Output of a DFT surrogate for materials that may not exist:

| crystal | symmetry | case | method | remark | result |
|---|---|---|---|---|---|
| Al₂Ir₂Mg | P3̄m1 | - | ML-r²SCAN | - | transverse acoustic velocity 2.5 km s⁻¹ |
| CaLaPd2In2 | P-3m1 | - | ML-r²SCAN | - | reflectivity at the dip 36 % |
| Ag₂LiO₄V | Cmce | - | ML-r2SCAN shifted to the HSE06 gap | - | n(589 nm) 2.3 |
| Mg28CoIr11 | P-6m2 | - | ML-r²SCAN | - | unscreened Drude plasma frequency ħω_p 3.1 eV |
| C₉H₃Mo₂FO₆ | C2/c | - | ML-r2SCAN+rVV10 | - | m_dh* 11 m₀ |
| P4/nmm PrOBr(001) on Fm-3m CaS(100) | - | - | ML-r2SCAN+rVV10 | - | d_min (film–substrate) 3.2 Å |
| Pt₂YZn₂ | P4/nmm | - | ML-r²SCAN | - | total density of states (TDOS) at E_F 0.40 per eV per atom |
| H₃₄Si₂₈Ti₄ | R3c | - | ML-r2SCAN+rVV10 shifted to the HSE06 gap | - | Abbe number 8 |
| Br₃Rh | R3̄c | - | ML-r²SCAN | - | effective mass of electrons in the (001) plane 2.0 m₀ |
| AsBa₂HoO₆ | Fm3̄m | (211) surface plane, from the bulk band edges | ML-r2SCAN+U | 4f levels left out | E_vac − E_CBM 0.6 eV |
| Mn7V14ZnNi7O40 | I-42m | - | ML-r2SCAN+U shifted to the HSE06 gap | - | Δn(λ → ∞) 0.04 |
| platinum(111) on α-MoB-structured tungsten monoboride (110) | - | - | ML-r2SCAN+rVV10 | this method failed a lab check | work of adhesion (limited to the metal's work of cohesion) 4.2 J m⁻² |
| Ba₁₆Be₇Sb₁₆Sr | Fdd2 | 300 K | ML-r2SCAN+rVV10 | - | κ_L 1.0 W/mK |
| Cu₃MgZn₉ | C2/m | - | ML-r²SCAN | - | interband contribution to ε_2 at 5 eV 3.6 |
| W2MoO7 | P-1 | - | ML-r2SCAN+U+rVV10 | - | energy of the lowest non-ferromagnetic order relative to the ferromagnetic state -6 meV per magnetic atom |
| Al3MgMn12 | P4/mmm | - | ML-r²SCAN | - | DOS at E_F 0.59 per eV per atom |
| CsTe₂Y | R3̄m | Cl-for-Te substitution | ML-HSE06 | further charges may be stable | donor level (+/0) below E_c 0.0 eV |
| F₆K₄Mn | Im3̄m | - | ML-r2SCAN+U+rVV10 | - | asymptotic Curie temperature 0 K |
| AlAs₂K₂Rb | Cmce | 300 K | ML-r2SCAN+rVV10 | - | phonon thermal diffusivity 0.8 mm²/s |
| F₃KSn | P2₁/m | - | ML-r2SCAN+rVV10 | - | energy separation between the two highest valence bands 0.47 eV |
| film of strontium telluride (100) on rhombohedral lanthanum aluminate (101̄4) | - | - | ML-r2SCAN+rVV10 | - | d_min (film–substrate) 2.4 Å |
| O₇Pr₃Sb | Cmcm | - | ML-r²SCAN | 4f levels left out | linear pressure coefficient of E_g 35 meV/GPa |
| In₃Mg₂Zr | Cmmm | - | ML-r²SCAN | - | Poisson's ratio 0.24 |
| Te2In3Ga7 | P2/m | - | ML-r²SCAN | - | plasmonic quality factor −ε_1/ε_2 at 633 nm 0.7 |